a-Co69Ta9B22; ML-r2SCAN (remark: a learned potential made the glass); mass density 9.7 g cm⁻³
Sc2AlH3O4 (P21/m), (001) surface; ML-r2SCAN; VBM depth below vacuum 5.1 eV
Ru3Mn on amorphous Al2O3 with 7 O/nm² between them; ML-r2SCAN (remark: a learned potential made the glass); unrelaxed work of separation 1.6 J m⁻²
Ra2OsO5(OH) (Cm); ML-HSE06; predicted E_gap 1.5 eV